formula & space group & functional & imaginary part of the dielectric constant due to interband transitions at 1.25 eV \\
\hline
Zr$_{6}$In$_{2}$SN & #139 & ML-DFT-r2SCAN & 22.4 \\
La$_{2}$WPd$_{4}$Ge$_{3}$ & #115 & ML-DFT-r2SCAN & 24.4 \\
Ti15NbN16 & Im-3m & ML-DFT-r2SCAN & 5.55 \\
Sc$_{3}$SiN & #221 & ML-DFT-r2SCAN & 19.1 \\
CaSrAg & #107 & ML-DFT-r2SCAN & 17.9 \\
BaIn$_{3}$Ga$_{2}$Cu$_{3}$Ge$_{2}$ & #187 & ML-DFT-r2SCAN & 43.7 \\
Pt6AuRh & P4/mmm & ML-DFT-r2SCAN & 45.4 \\
La$_{4}$Ir$_{2}$I & #166 & ML-r2SCAN+rVV10 & 20.7 \\